In place of calculations or measurements, all entries below give a machine-learned model's estimate of what the named method would yield. Some random noise has been added.

For Cr (110) bonded to SiO₂ (101) (α-cristobalite structure) with phosphorus at a dose of 8.2e14 cm^-2 in between (remark: this method failed a lab check: a work of adhesion's change between two substrates), the estimated r²SCAN+rVV10 interfacial work of separation (both surfaces relaxed, impurity retained by the one that binds it more strongly) is about 0.5 J/m2.
According to estimated DFT-HSE06, the cluster binding energy (isolated neutral vacancy and dopants minus the neutral cluster) for the vacancy-dopant cluster P2BeV in diamond-cubic Ge (Fd-3m) equals 3.4 eV.
Entry for V (110) deposited over sulfur impurities at 5.5e14 cm⁻² on PbF₂ (111) (fluorite type) (remark: this method failed a lab check: a work of adhesion's change between two substrates): estimated r²SCAN+rVV10 relaxed separation energy per unit area = 1.0 J/m2.
We report the estimated DFT-HSE06 binding energy (positive if they attract) (between neutral defects) for S on Ge's site next to interstitial B in diamond-cubic Ge (Fd-3m) as about 3.21 eV.
The binding energy (positive if they attract) (between neutral defects) obtained with estimated DFT-HSE06 for the (Li_i–W_i) defect complex in C-type yttrium(III) oxide is 0.76 eV.
What does estimated DFT-r2SCAN give for the work of adhesion (energy per area to part the interface into relaxed surfaces, leaving the impurity where the energy is lower) of the Ag (111)/SnO₂ (100) (rutile type) interface with chlorine at 1/2 monolayer coverage (remark: not checked against measurements)? 0.0 J/m2.
[estimated DFT-HSE06] The incremental binding energy (separate cluster and interstitial minus the combined complex, all neutral) for Si containing an interstitial boron atom attached to the Se4V cluster is about 2.7 eV.
Within estimated DFT-r2SCAN, the segregation energy (negative when the best interface site is more stable than a site inside the semiconductor) for a substitutional carbon atom where TiN (rock salt) meets Si (001) (remark: an idealized interface) comes to -0.91 eV.
For the Sc_i defect at the buried interface of Lu₂O₃-covered Ge (001) (remark: an idealized interface; a learned potential made the glass), we find the estimated DFT-r2SCAN interfacial segregation energy (energy at the preferred interface site, taking the semiconductor interior as zero) to be about -4.0 eV.
Evaluating the interfacial dopant segregation energy for the Cu_i defect at the buried interface of TiAl₂-covered Si (001) (remark: an idealized interface) with estimated DFT-r2SCAN gives about -1.4 eV.
Result for an overlayer of In (101) on VN (001) (rock salt type) with 6.7 atoms/nm² of boron at the buried interface (remark: this method has passed no lab check, and failed one on pairs that react), estimated r²SCAN+rVV10 level, separation energy per unit area (after relaxation, impurity kept on the side that minimizes the energy): about 1.5 J/m2.
The predicted relaxed interfacial work of separation for Pt (111) deposited over 2.9e14 atoms/cm² of titanium on PtCoO₂ (011̄2) (delafossite type) (remark: this method has passed no lab check, and failed one on pairs that react), using estimated r²SCAN+rVV10, is 2.8 J/m2.
The estimated DFT-r2SCAN number for the segregation energy (best interface site versus semiconductor bulk, negative values favour pile-up) of magnesium at a site normally held by Si at an interface site in the ZrGe (FeB type)/Si (111) stack (remark: an idealized interface) is about -3.29 eV.
Q: What is the estimated DFT-HSE06 association energy (neutral defects, positive if bound) for the S-P pair (S_As–P_As) in cubic boron monoarsenide (F-43m, cubic)? A: 0.83 eV.
